Please note that all values here are machine-learned estimates of the indicated method's results, not actual calculations or measurements. Some random noise has been added.

For a vacant site bordered by two Se and one S in substitutional positions in elemental silicon-I, ML-HSE06 hybrid DFT gives the overall cluster binding energy (all species neutral, positive when more stable than the fully separated parts) as about 8.1 eV.
[ML-HSE06 hybrid DFT] The interstitial binding energy (relative to the existing neutral cluster and a distant neutral interstitial, positive if bound) for interstitial Mo held at the Te3V cluster in germanium is about 1.8 eV.
The interstitial trapping energy obtained with ML-HSE06 hybrid DFT for a vacant site bordered by one S in substitutional positions in Si with the Cr_i defect attached (remark: all defects neutral) is 2.85 eV.
The ML-HSE06 hybrid DFT sequential binding energy (energy with which the preformed neutral cluster holds one further neutral interstitial) for diamond cubic Si (Fd-3m) containing a single H interstitial attached to a monovacancy with one N substituted in its first shell is 2.6 eV.
